Estimated by a model fitted to DFT

SiB3(100) [Imma] on GeTe(110) [Fm-3m]
functional: surrogate r2SCAN+rVV10
separation work: 2.11 J/m²

Ti2N(111) [P42/mnm] on BaAu2O4(112) [I41/a]
functional: surrogate r2SCAN+rVV10
remark: this method failed a lab check: work of separation
separation work: 5.82 J/m²

HfMo2(110) [Fd-3m] on Nb5Te4(110) [I4/m]
functional: surrogate r2SCAN+rVV10
separation work: 2.41 J/m²

Ni3Se2(10-11) [R32] on Ba3In2O6(001) [I4/mmm]
functional: surrogate r2SCAN+rVV10
remark: this method failed a lab check: work of separation
separation work: 1.07 J/m²

TiO2(100) [P42/mnm] on CaMg2N2(0001) [P-3m1]
functional: surrogate r2SCAN+rVV10
separation work: 1.05 J/m²

Fm-3m Co2MnAl(110) on Pnma SrTa2O6(001)
functional: surrogate r2SCAN+rVV10
remark: this method failed a lab check: work of separation
separation work: 1.31 J/m²

CaNb2O4(100) [Pbcm] on TlBr(110) [Pm-3m]
functional: surrogate r2SCAN+rVV10
separation work: 0.76 J/m²

ScSb(100) [Fm-3m] on Pd(111) [Fm-3m]
functional: surrogate r2SCAN+rVV10
separation work: 2.91 J/m²

RuB2(001) [Pmmn] on SnO2(100) [P42/mnm]
functional: surrogate r2SCAN+rVV10
remark: this method failed a lab check: work of separation
separation work: 1.91 J/m²

Lu2Sn2O7(110) [Fd-3m] on CsAu(110) [Pm-3m]
functional: surrogate r2SCAN+rVV10
separation work: 0.85 J/m²

NiSi2(111) [Fm-3m] on SnO(001) [P4/nmm]
functional: surrogate r2SCAN+rVV10
remark: this method failed a lab check: work of separation
separation work: 0.52 J/m²

K2Se(111) [Fm-3m] on Sr3V2O8(0001) [R-3m]
functional: surrogate r2SCAN+rVV10
separation work: 1.04 J/m²